| compound | space group | system | functional | energy of formation [eV] |
|---|---|---|---|---|
| pyrochlore Cd2Sb2O7 | - | neutral missing O atom (VO), O-rich chemical potentials | ML-r²SCAN | 3.29 |
| tetragonal Au3Pt4Pd2Al6 | P4/mnc, tetragonal | neutral missing Al atom (VAl), Al-rich chemical potentials | ML-r²SCAN | 1.87 |
| tetragonal OsRb4O4 | I4/m, tetragonal | neutral missing Rb atom (VRb), Rb-rich chemical potentials | ML-r²SCAN | 1.88 |
| tetragonal CdGeP2 | I-42d, tetragonal | neutral missing Ge atom (VGe), Ge-rich chemical potentials | ML-r²SCAN | 1.96 |
| FeSnTe2As2Se8 | P21/c | neutral As vacancy, As-rich | ML-r2SCAN+rVV10 | 1.01 |
| tetragonal Al4AgSc5 | P4/mmm, tetragonal | neutral missing Al atom (VAl), Al-rich chemical potentials | ML-r²SCAN | 1.62 |
| orthorhombic Al4CuHf | Pmma, orthorhombic | neutral missing Al atom (VAl), Al-rich chemical potentials | ML-r²SCAN | 0.59 |
| cubic Mo2Pr2O7 | Fd-3m, cubic | neutral missing O atom (VO), O-rich chemical potentials | ML-r²SCAN | 5.07 |
| tetragonal InPdRhTi | I-4m2, tetragonal | neutral missing Pd atom (VPd), Pd-rich chemical potentials | ML-r²SCAN | 1.74 |
| tetragonal Sc2GeOs3Si4 | P-4m2, tetragonal | neutral missing Sc atom (VSc), Sc-rich chemical potentials | ML-r²SCAN | 3.78 |
| Hf3YN4 | P63/mmc | neutral N vacancy, N-rich | ML-r²SCAN | 3.74 |
| LiPr2(SiN2)2F3 | P21 | neutral N vacancy, N-rich | ML-r²SCAN | 4.38 |